crystal  symmetry  theory  density ρ [g cm⁻³]
BiGaO3  Pna2_1, orthorhombic  ML-HSE06  8.38